Estimates for ideal, clean interfaces

Compound  Method  Remark  Separation work [J m⁻²]
Hf(10-11)/SrPd2(110)  ML-estimated r2SCAN+rVV10  -  3.5
P-6m2 WC(10-10) on Fddd RuGa2(111)  ML-estimated r2SCAN+rVV10  this method failed a lab check: work of separation  2.72
LaPt2(110)/Sb2Te(0001)  ML-estimated r2SCAN+rVV10  -  1.49
TiAl3(001)/ErAs(100)  ML-estimated r2SCAN+rVV10  -  1.86
ScGe2(021)/Co2FeAl(100)  ML-estimated r2SCAN+rVV10  -  4.26
TiAl3(101)/CoPt(100)  ML-estimated r2SCAN+rVV10  -  4.35
Ti5Si3(10-10)/Ag(111)  ML-estimated r2SCAN+rVV10  -  2.77
Cmcm NbB(111) on P-6m2 MoP(10-10)  ML-estimated r2SCAN+rVV10  -  3.65
TaN(10-10) [P-62m]/Mg3Sb2(0001)  ML-estimated r2SCAN+rVV10  this method failed a lab check: work of separation  2.54
MgAu(110)/Fe2B(101)  ML-estimated r2SCAN+rVV10  -  2.38
TiO(20-1)/YGe3(001)  ML-estimated r2SCAN+rVV10  -  1.89
TiTe2(0001)/Co2MnSn(111)  ML-estimated r2SCAN+rVV10  -  1.71